Estimates, from a fitted model

# ML-estimated band-gap energy [electronvolts]; ML-estimated volume per atom V₀ [Å³ per atom]; ML-estimated characteristic Debye temperature [kelvins]; ML-estimated rigidity [GPa]; ML-estimated ΔH_f [eV/atom]
Cs$_3$AgP$_4$Se$_8$ = 1.9 31.4 139 7.9 -0.60
In$_{1.58}$Ga$_{0.42}$AgS$_{3.5}$ = 2.0 22.7 227 20.6 -0.64
Cu0.05As1.87P0.03Te2.9 = 0.68 28.5 177 17.8 -0.04
Eu$_2$PrBiO$_6$ (Fm$\bar{3}$m, No. 225) = 2.5 15.36 327 53 -3.0
Sr$_2$TiIrO$_6$ (I4/m, No. 87) = 0.65 12.11 380 52 -2.6
Cu3TmSe3 = 0.9 19.49 236 28.3 -0.9
Ba$_{0.98}$Rb$_{0.02}$Se = 3.6 35.9 202 22.2 -2.3
Cd$_{1.9}$Fe$_{0.1}$NH = 1.3 14.29 246 26.4 0.11